# Predictions of a model fitted to DFT (not calculations)

## Ge57As11Sb8Se24 glass
an ML model of a learned potential results
density: 4.91 g cm⁻³

## amorphous Y51Si41Ta8 oxide
an ML model of a learned potential results
density: 4.39 g cm⁻³

## amorphous Sc59Si41 oxynitride with 38% N
an ML model of a learned potential results
density: 3.44 g cm⁻³

## 21.1Ta2O5·36.8SiO2·31.6SrO·10.5Al2O3 glass
an ML model of a learned potential results
density: 4.81 g cm⁻³

## Ga16As28Te49Se7 glass
an ML model of a learned potential results
density: 5.18 g cm⁻³

## 78.6Ga2O3·21.4MgO glass
an ML model of a learned potential results
density: 4.14 g cm⁻³

## Si0.8Sr0.2O0.996N0.536 glass
an ML model of a learned potential results
density: 3.03 g cm⁻³

## 57.1SiO2·26.4La2O3·16.4Ta2O5 glass
an ML model of a learned potential results
density: 5.24 g cm⁻³

## Ga24Ge11Si9Se56 glass
an ML model of a learned potential results
density: 4.24 g cm⁻³

## amorphous Si70Sc30 oxynitride with 11% N
an ML model of a learned potential results
density: 2.71 g cm⁻³

## Si0.56Al0.44O0.946N0.556 glass
an ML model of a learned potential results
density: 2.78 g cm⁻³

## Y0.63Si0.21Al0.16O1.128N0.318 glass
an ML model of a learned potential results
density: 4.45 g cm⁻³

## Ta0.59Si0.23Y0.1Ti0.08O1.341N0.603 glass
an ML model of a learned potential results
density: 6.09 g cm⁻³

## Ge12Sb15S73 glass
an ML model of a learned potential results
density: 2.98 g cm⁻³

## Ge26Se60S14 glass
an ML model of a learned potential results
density: 3.61 g cm⁻³

## In8Ge16S76 glass
an ML model of a learned potential results
density: 2.62 g cm⁻³